Machine-learning estimates, not calculations

With ML-estimated HSE06, we obtain for the vacancy-Mo pair (VO–MoHf) in o-hafnium oxide [Pca2$_{1}$, orthorhombic] an E$_{bind}$ for Mo$_{\mathrm{Hf}}^{3-}$ + V$_{\mathrm{O}}^{-}$ ⇌ (Mo$_{\mathrm{Hf}}$–V$_{\mathrm{O}}$)$^{4-}$ (energy released on pairing) of 1.69 eV.